Estimated by a model fitted to DFT

{"compound": "GdFeO3-type SrRuO3(100) covered by body-centered cubic K(100)", "method": "surrogate r²SCAN+rVV10", "ideal work of separation [J/m^2]": 1.43}
{"compound": "Au(001) on SiO2(111) (α-cristobalite structure)", "method": "surrogate r²SCAN+rVV10", "remark": "this method failed a lab check: a work of adhesion's change between two substrates", "ideal work of separation [J/m^2]": 0.68}
{"compound": "Au(111)/RhSi(110) (FeSi type) interface", "method": "surrogate r²SCAN+rVV10", "remark": "this method has passed no lab check, and failed one on pairs that react", "ideal work of separation [J/m^2]": 2.5}
{"compound": "orthorhombic ScSi(010) covered by monoclinic CoGe(110)", "method": "surrogate r²SCAN+rVV10", "ideal work of separation [J/m^2]": 2.83}